Rough figures, taken from calculations and perturbed at random

[approximate HSE06] Hf0.5Zr0.5O2 in hafnia's polar orthorhombic form, with Hf and Zr in alternate (001) planes, Ti on Hf's site next to interstitial H: reaction energy gain for Ti_Hf(-1) + H_i(-1) → Ti_Hf–H_i(-2) = -0.31 eV
[approximate HSE06] alpha-Al2O3 (R-3c), nearest-neighbor pair of a Zr_Al substitution and hafnium on the aluminum site: ε(+2/+1) above the valence band maximum = 5.97 eV
[approximate r2SCAN] GeO2, interstitially diffusing Br carrying total charge -1, rutile: diffusion barrier (in all three dimensions) = 0.45 eV
[approximate HSE06] wurtzite GaN (P63mc), first-neighbour pair formed by Zn substituting for Ga and the Ga vacancy (remark: Zn_Ga–v_Ga(0) can rearrange into a lower defect; the host may rearrange around Zn_Ga–v_Ga(0); Zn_Ga–v_Ga can rearrange into a lower defect): transition level above valence band (0/-1) = 1.34 eV
[approximate HSE06] hexagonal La2O3, nearest-neighbour configuration of the H_i defect and Si at a site normally held by La: pair binding energy at total charge -2 = 0.1 eV
[approximate r2SCAN] TaC (Fm-3m), Mo hopping via vacancies, rock-salt, on Ta's site, paired with a vacancy of Ta (remark: The lowest form has the vacancy as far from the guest as the definition allows, so they may repel, and be kept together only by the definition): diffusion barrier (in all three dimensions) = 4.51 eV
[approximate HSE06] C (Fd-3m), P_C substitutional defect paired with substitutional O on the C site at nearest-neighbour distance: transition level above valence band (+2/+1) = 0.55 eV
[approximate HSE06] monoclinic ZrO2 (P21/c), complex of calcium at a zirconium site and a missing oxygen atom (remark: the host may rearrange around Ca_Zr–v_O(+2); a lower state of Ca_Zr–v_O(+2) may be missing): +2/0 charge-state transition energy above the VBM = 1.07 eV
[approximate HSE06] germanium, Sn on Ge's site next to interstitial Li: binding energy (positive if they attract) (between neutral defects) = -0.04 eV
[approximate HSE06] polar orthorhombic HfO2, Sr_Hf substitutional defect next to the H_i defect (remark: the host may rearrange around Sr_Hf–H_i(+2); the host may rearrange around Sr_Hf–H_i(+1)): transition level for +2/+1 relative to the VBM = 0.6 eV
[approximate r2SCAN] Sc2O3, substitutional Hf on the Sc sublattice diffusing with a Sc vacancy carrying total charge -2, bixbyite: diffusion barrier (in all three dimensions) = 3.27 eV
[approximate r2SCAN] AlN (P63mc), vacancy-assisted As on N sites (with V_N) [+1], wurtzite: activation energy for migration (within the (0 0 1) plane) = 5.24 eV
[approximate HSE06] zinc-blende GaP, -1 state of F interstitial: migration enthalpy (in all three dimensions) = 1.57 eV
[approximate r2SCAN] InP (F-43m), interstitial Cl diffusion, zinc-blende, charge +1: rate-limiting migration barrier (in all three dimensions) = 1.22 eV
[approximate HSE06] HfSiO4 (I41/amd), Si vacancy paired with the F-on-O substitution at nearest-neighbour distance (remark: the host may rearrange around F_O–v_Si(+2); a lower state of F_O–v_Si(+2) may be missing; F_O–v_Si(+1) can rearrange into a lower defect; the host may rearrange around F_O–v_Si(+1); F_O–v_Si can rearrange into a lower defect): transition level above valence band (+2/+1) = 1.68 eV
[approximate HSE06] c-BN, C in place of one B atom next to C replacing a B atom: reaction energy gain for C_B(-1) + C_B(+1) → C_B–C_B(0) = 1.31 eV
[approximate HSE06] 4H-SiC (P63mc), one Al atom in place of a host Si atom next to the Be-on-Si substitution: pair binding energy (Al_Si(-1) + Be_Si(0) → Al_Si–Be_Si(-1)) = 0.33 eV
[approximate DFT (r2SCAN)] ZnS (F-43m), vanadium migration by the interstitial mechanism, zinc-blende, charge +2, unpaired electrons: 3 (remark: By the program's test, r2SCAN's top is a crossing of two electronic states, and not a smooth saddle): 3D migration barrier = 1.4 eV
[approximate HSE06] β-Si3N4, vacant N site beside Mg replacing a Si atom: binding energy of the -2 complex = 1.49 eV
[approximate HSE06] β-Ga2O3, nearest-neighbor pair of an extra, interstitial Li atom and Ca substituting for Ga: binding energy evaluated at the host's own trapped hole's level = -0.01 eV
[approximate HSE06] ZB GaAs, H interstitial beside B at a Ga site: 0/-1 transition level relative to the CBM (downward) = 0.88 eV
[approximate r2SCAN] rutile SnO2, Al on the Sn site paired with a Sn vacancy carrying total charge -5 (remark: The guest and the vacancy have formal charges of one sign, so they may repel, and be kept together only by the definition): energy barrier for diffusion (excluding formation) (in all three dimensions) = 1.87 eV
[approximate HSE06] bulk 2H-MoS2, Cl_S-F_S complex (remark: Cl_S–F_S(+2) has its parts in two layers): equilibrium binding energy at the valence band's top = 0.25 eV
[approximate r2SCAN] garnet Y3Al5O12, P interstitial in charge state -1 (remark: In r2SCAN a form with the displaced host atom further from the guest, or the host further rearranged, lies up to 0.3 eV below the lowest compact form): energy barrier for diffusion (excluding formation) (in all three dimensions) = 0.64 eV
[approximate r2SCAN] NiSi, Pt_Ni + V_Ni complex, orthorhombic: migration barrier (along [0 1 0]) = 2.51 eV
[approximate HSE06] crystalline InGaZnO4, with Ga and Zn ordered in rows, Si_Ga-V_Zn complex (remark: the host may rearrange around v_Zn(0)): binding energy, neutral complex from neutral partners = 2.72 eV
[approximate HSE06] diamond cubic Si (Fd-3m), Bi-on-Si substitution as a nearest neighbour of Au occupying one Si site: binding energy (positive if they attract) (Fermi level at the valence band's top) = 0.62 eV
[approximate HSE06] SiGe, ordered as zinc blende (the real alloy is random), substitutional Sn on the Ge site adjacent to a single H interstitial (remark: Sn_Ge(0) can rearrange into a lower defect): binding energy for all-neutral constituents = -0.19 eV
[approximate HSE06] cubic Y2O3 (Ia-3), 1NN complex of Si at a site normally held by Y with N occupying one O site: transition level above valence band (0/-2) = 5.01 eV
[approximate HSE06] zinc-blende CdTe, P_Te substitution (remark: the host may rearrange around P_Te(+1)): +1/-1 level below the conduction band minimum = 1.12 eV
[approximate HSE06] rhombohedral LaAlO3, complex of Hf on the Al site and a missing Al atom (remark: the host may rearrange around Hf_Al–v_Al(+1)): ε(+1/-2) referenced to the valence band edge = 1.06 eV
[approximate HSE06] c-In2O3, nearest-neighbor pair of a F atom at an interstitial site and a Zn_In substitution (remark: Zn_In–F_i can rearrange into a lower defect; F_i can rearrange into a lower defect): energy lowering upon pairing, Zn_In(-1) + F_i(0) → Zn_In–F_i(-1) = 0.27 eV